Machine-learning estimates for possibly hypothetical materials:

| Crystal | Method | Remark | Formation energy E$_f$ [eV/atom] |
|---|---|---|---|
| amorphous Si88Y8Ti4 oxynitride with 38% N | ML-r2SCAN meta-GGA | a learned potential made the glass | -2.19 |
| glassy Te$_{0.44}$Mg$_{0.32}$Al$_{0.24}$O$_x$ | ML-r2SCAN meta-GGA | a learned potential made the glass | -2.24 |
| glassy Ga–Ge–Si–S (33 at.% Ga, 18 at.% Ge, 30 at.% Si and 19 at.% S) | ML-r2SCAN+D3 | a learned potential made the glass | -0.32 |
| amorphous Ge35Se32S33 | ML-r2SCAN+D3 | a learned potential made the glass | -0.22 |
| glassy Si-Y-O-N (cation ratio Si:Y = 78:22, N/(N+O) = 0.27) | ML-r2SCAN meta-GGA | a learned potential made the glass | -2.53 |
| glassy Ta$_{0.39}$Mg$_{0.37}$Si$_{0.17}$Ti$_{0.07}$O$_x$ | ML-r2SCAN meta-GGA | a learned potential made the glass | -2.97 |
| glassy Si–As–Te–Se–S (14 at.% Si, 17 at.% As, 26 at.% Te, 16 at.% Se and 27 at.% S) | ML-r2SCAN+D3 | a learned potential made the glass | -0.19 |
| glassy Y-Si-O-N (cation ratio Y:Si = 56:44, N/(N+O) = 0.33) | ML-r2SCAN meta-GGA | a learned potential made the glass | -2.76 |
| glassy Sr$_{0.45}$Si$_{0.3}$Mg$_{0.14}$Y$_{0.11}$O$_x$ | ML-r2SCAN meta-GGA | a learned potential made the glass | -3.21 |
| amorphous As87Y13 oxide | ML-r2SCAN meta-GGA | a learned potential made the glass | -2.02 |
| amorphous Si59Pd32Y9 oxynitride with 35% N | ML-r2SCAN meta-GGA | a learned potential made the glass | -2.00 |
| glassy silicon titanium oxide (Ti/(Si+Ti) = 0.17) | ML-r2SCAN meta-GGA | a learned potential made the glass | -2.94 |